According to ML-HSE06 hybrid DFT, the (111) surface of MnGe2Se4 (Fd-3m) (from the bulk band edges) has an ionization energy of 5.16 eV.
According to ML-r2SCAN meta-GGA, Ga2Hg3S2Te5Tl2 (P422) has a static εr of 31.5.
At the ML-HSE06 hybrid DFT level, the V_O defect in K2O3Si (C2/c) (remark: further charges may be stable) shows a donor level (+/0) above Ev of 2.72 eV.
At the ML-r2SCAN meta-GGA level, the Pd3Be/amorphous HfO2 interface (remark: a learned potential made the glass; this method failed a lab check) shows an effective work function of 4.58 eV.
According to an ML model of a dielectric-dependent hybrid with spin–orbit coupling, the BiInO3/BaxCa1−xZrO3 (x = 0.5) interface, pseudomorphic on Ba0.5Pb0.5Zr0.5Sn0.5O3(001) (remark: this method failed a lab check) has a VBO (BiInO3 relative to Ba0.5Ca0.5ZrO3) of 1.09 eV.
At the ML-r2SCAN meta-GGA level, CoGaSe8V3 (R3m) shows a hole mass of 3.8 m_e.
At the ML-HSE06 hybrid DFT level, amorphous S61Sc28Ta11 oxide (remark: a learned potential made the glass) shows a predicted gap with tail states of 5.24 eV.
At the ML-r2SCAN+rVV10 level, Li(110) on Ti5Si3(10−10) (Mn5Si3 structure) (remark: this method failed a lab check) shows a separation work of 1.99 J/m^2.
According to ML-r2SCAN meta-GGA, amorphous SiO2/HfO2 with an oxide layer of 75% La and 25% Na (remark: a learned potential made the glass; this method failed a lab check; the HfO2 is largely crystalline) has a threshold voltage shift of -0.969 V.
According to ML-r2SCAN+rVV10, WC-type MoP(0001)/hexagonal Ti2GaC(0001) (remark: this method failed a lab check) has an ideal work of separation (W_sep) of 5.62 J/m^2.
At the ML-r2SCAN meta-GGA level, Cs8ZrMo6O24 (C2/m) shows an electronic dielectric permittivity εel (r2SCAN meta-GGA) of 2.83.
According to ML-r2SCAN meta-GGA, C in Al at 650 K has a GB segregation free energy of -0.47 eV.